SrNi3Mn2 (10-12) [P63/mmc, #194] by ML-r2SCAN -> work function 3.02 eV
PbSnO3/LaGa0.25Sc0.75O3 on BaSn0.25Ti0.75O3(001) by an ML model of a dielectric-dependent hybrid with spin–orbit coupling (remark: this method failed a lab check) -> hole barrier from the first layer into the second 0.50 eV
Al8Ti5B26 [P6/mmm, #191] by ML-r2SCAN -> formation energy -0.41 eV per atom
Li6NBr3 [Ibca, #73], Ni in an interstitial position (Ni_{i}), Δμ at the growth limit of lowest defect ΔHf by ML-r2SCAN with HSE06 band edges (remark: further charges may be stable) -> formation energy with Fermi level in mid gap 1.77 eV
NaFeO4Se [P212121, #19] by ML-r2SCAN+U -> hole mass 6.9 m_e
C-terminated antiperovskite-structured Ti3AlC(001)–Pd(111) interface by ML-r2SCAN+rVV10 (remark: this method failed a lab check) -> work of separation 4.39 J/m²
Ca6Sr9As5N5 [P-1, #2] by ML-HSE06 -> electronic permittivity 6.81
Au5Ag2Ni3Zr6Mg7 [Cm, #8] by ML-r2SCAN -> plasma frequency 2.55 eV
Mg3Ti2Nb2O12 [Pn-3] by ML-r2SCAN+U -> shear modulus 105 GPa
largely disordered LuZn on a-ZrO2, with 4.5 interfacial O atoms per nm² by ML-r2SCAN (remark: a learned potential made the glass; this method failed a lab check) -> effective work function 3.49 eV
SnMg2GeP4 [I-4, #82], Ge-on-Sn antisite (Ge_{Sn}), Δμ at the growth limit of lowest defect ΔHf by ML-r2SCAN with HSE06 band edges (remark: further charges may be stable) -> formation energy with Fermi level in mid gap 0.07 eV
BiSnY10As8 [Pmm2, #25] by ML-r2SCAN+rVV10 -> bulk modulus 79 GPa
ZrLaN (10-11) [P3m1, #156] by ML-r2SCAN -> adsorption energy of H by r2SCAN -1.33 eV
CaPd3Au2 [P-3m1] by ML-r2SCAN -> estimated band gap 0.00 eV
P63/mmc CuS(0001) on P63/mmc Hf(0001) by ML-r2SCAN+rVV10 (remark: this method failed a lab check) -> work of separation 4.36 J/m²
Ir2Ti3Se8 [C2/m, #12] by ML-r2SCAN -> shear modulus 37.8 GPa
W(110) on BaSO4(100) (baryte structure) by ML-r2SCAN+rVV10 with HSE06 band edges -> electron barrier 3.09 eV
PrRhPb [P-62m] by ML-r2SCAN -> phonon-limited resistivity at 300 K 93 μΩ cm
Hf10C9 [C2/c], (110) surface by ML-r2SCAN -> work function 3.48 eV
ScCuGeSiP4 [Pc, #7] by ML-r2SCAN -> bulk modulus 90 GPa
amorphous Si45Y45B10 oxide by ML-r2SCAN+rVV10 (remark: a learned potential made the glass) -> formation energy -3.35 eV/atom
cubic CdS(110) on Y3Al5O12(110) by ML-r2SCAN+rVV10 (remark: this method failed a lab check) -> work of separation 1.20 J/m²
LiPd2Al4 [Fd-3m] by ML-r2SCAN -> bulk modulus 116 GPa
Zn4Mg6BaCO13 (-111) [P-1, #2] by ML-r2SCAN+U -> surface energy 0.93 J/m²